Estimates, from a fitted model

compound | ML-estimated lattice constant c [Angstrom]
Ag3As0.1Sb0.9S3 (R3c): 9.50
ReTe6W2 (P42/mnm): 9.10
Na0.6K2.4WFO4 (P4/nmm): 7.90
Gd0.57Y0.43PtMg (P-62m): 4.781
Al3BP2H6O14 (R-3m): 14.72
TmGa2Pd2 (I4/mmm): 9.84
Sr2Nd3Sb3O14 (R-3m): 17.13
LuFGe0.7Nb0.3 (P63/mmc): 12.03
Cd3BiS4Cl (P63mc): 11.18
K11Mn4O16Y (I-42m): 9.68
Mo0.36Ta0.64S2 (R3m): 19.74
RbBaSb (P-62m): 6.73
LaAlCr2Ge2 (P4/mmm): 6.55
Zr0.99Hf0.01S0.97Te1.03 (P-3m1): 7.84
Na2Pb(HO)6 (R-3): 10.39
Zr0.78Mn0.22O2 (P42/nmc): 8.27
Rb6SeO4 (P63mc): 9.32
Sc6RhO2 (P-62m): 4.281
TeO12Cl4 (P4/n): 7.80
Ba2Ru2Mn2O9 (P-3c1): 9.35
Y4N3 (R-3m): 36.61
Ba4NaGe3Se10Cl (P63): 11.28
LuOF (P4/nmm): 10.42
Sr3Co2MoO9 (P-62c): 11.67
AgNa0.1Cu0.9HgSiS4 (I-4): 10.41
TmGeO4 (I41/amd): 8.09
Y2Se2O (P-3m1): 9.45
Gd0.1Y0.9Ni3 (R-3m): 28.46
SrV2Mg2O8 (I41cd): 10.35
NiBAg (P-62m): 5.19
Rb2PdCl4I2 (I4/mmm): 9.29
PrCaO2 (P4/mmm): 6.89